formula, space group, case, method, remark, result
In0.5Ga0.5As0.5Sb0.5/In0.125Ga0.875As on InAs0.1875P0.8125(001), -, -, ML-HSE06+SOC, this method failed a lab check, valence band step from In0.125Ga0.875As to In0.5Ga0.5As0.5Sb0.5 0.34 eV
V4Ga2O9, C2/c, -, ML-r²SCAN+U, -, CBM effective mass 10.1 mₑ
Cu10Al2Zr6Sr15, R-3, -, ML-r2SCAN, -, predicted electronic band gap 0.00 eV
WTi4Ge8, Cm, -, ML-r2SCAN, -, B0 132 GPa
SmSbZr, P4/nmm, (001) slab, ML-r²SCAN+rVV10, -, electron work function 2.48 eV
Mn3Si2Rh, P-3m1, (0001) surface, ML-r2SCAN, -, surface energy σ 1.50 J/m2
NaScAs2O7, P-1, -, ML-r2SCAN, -, B0 65 GPa
amorphous Al60Ge31Zn9 oxide, -, -, ML-r²SCAN with HSE06's shift, a learned potential made the glass; this method failed a lab check, predicted E_Tauc 4.47 eV
ZrMnCl6, C2/m, -, ML-r²SCAN+U+rVV10, -, effective mass (holes) 4.7 mₑ
HfRbO2F, P4/mmm, (102) slab, ML-r²SCAN+rVV10, -, surface energy σ 1.06 J/m2
GaN (10-10) covered by ScNiSi, -, -, ML-r2SCAN, -, interface energy E_int 0.83 J/m2
zinc blende-structured SiC (110)–Mo (110) interface, -, -, ML-r²SCAN+rVV10 with HSE06 band edges, -, φBn 0.55 eV